Estimates for ideal, clean interfaces

Al(001) on V-ended VB2(0001) (aluminium diboride structure) | ML-estimated r2SCAN+rVV10 (remark: this method has passed no lab check, and failed one on pairs that react) | work of separation 4.35 J/m²
VFeSb (110) with a Bi2S3 (100) overlayer | ML-estimated r2SCAN+rVV10 | work of separation 1.45 J/m²
P63/mmc MnSb(10-11) on Fm-3m Na2S(111) | ML-estimated r2SCAN+rVV10 (remark: this method failed a lab check: work of separation) | work of separation 0.57 J/m²
Bi (0001) with a NiGe (101) overlayer | ML-estimated r2SCAN+rVV10 | work of separation 1.08 J/m²
SrSb2O6 (10-12) with an Au (111) overlayer | ML-estimated r2SCAN+rVV10 (remark: this method failed a lab check: work of separation) | work of separation 0.74 J/m²
CuPd (110) bonded to MgTiO3 (0001) | ML-estimated r2SCAN+rVV10 (remark: this method failed a lab check: a work of adhesion's change between two substrates) | work of separation 0.99 J/m²
CuPd (110) bonded to HfN (001) | ML-estimated r2SCAN+rVV10 (remark: this method has passed no lab check, and failed one on pairs that react) | work of separation 3.38 J/m²
TiTe2 (0001) with a Zr2Se (010) overlayer | ML-estimated r2SCAN+rVV10 | work of separation 1.55 J/m²
Pm-3m Pd3Sn(110) on Pnma La2TiO5(100) | ML-estimated r2SCAN+rVV10 (remark: this method failed a lab check: work of separation) | work of separation 1.47 J/m²
Xe (100) with a Cu (111) overlayer | ML-estimated r2SCAN+rVV10 (remark: this method failed a lab check: work of separation) | work of separation 0.25 J/m²
Nb5Se4 (100) with a NbGe2 (10-10) overlayer | ML-estimated r2SCAN+rVV10 | work of separation 1.28 J/m²
TiW (110) [bcc (110)] with an Al (100) overlayer | ML-estimated r2SCAN+rVV10 | work of separation 3.9 J/m²
RbSmSe2 (10-14) with a Si (110) overlayer | ML-estimated r2SCAN+rVV10 | work of separation 0.76 J/m²
CuZn (110) bonded to LaAlO3 (11−20) | ML-estimated r2SCAN+rVV10 (remark: this method failed a lab check: a work of adhesion's change between two substrates) | work of separation 1.1 J/m²
KAgO (101) with a K2SiF6 (111) overlayer | ML-estimated r2SCAN+rVV10 | work of separation 0.23 J/m²
Sr (10-10) with a Ru (0001) overlayer | ML-estimated r2SCAN+rVV10 | work of separation 2.47 J/m²
ZrN (100) with a DyH2 (111) overlayer | ML-estimated r2SCAN+rVV10 | work of separation 1.66 J/m²
KHoS2 (10-14) with a Co2MnSi (110) overlayer | ML-estimated r2SCAN+rVV10 (remark: this method failed a lab check: work of separation) | work of separation 1.21 J/m²
YCo5 (10-10) with a MgPd (111) overlayer | ML-estimated r2SCAN+rVV10 | work of separation 3.22 J/m²
Ta6S (100) with a RuAl (110) overlayer | ML-estimated r2SCAN+rVV10 | work of separation 4.03 J/m²
Ta(110) on PtSi(111) (MnP structure) | ML-estimated r2SCAN+rVV10 (remark: this method has passed no lab check, and failed one on pairs that react) | work of separation 4 J/m²
TiO2 (101) (P42/mnm) with a LaRh2 (111) overlayer | ML-estimated r2SCAN+rVV10 (remark: this method failed a lab check: work of separation) | work of separation 2 J/m²
YSe (100) with a Co2MnSn (110) overlayer | ML-estimated r2SCAN+rVV10 | work of separation 1.86 J/m²
SrGa4O7 (001) with a RuSi (110) overlayer | ML-estimated r2SCAN+rVV10 | work of separation 2 J/m²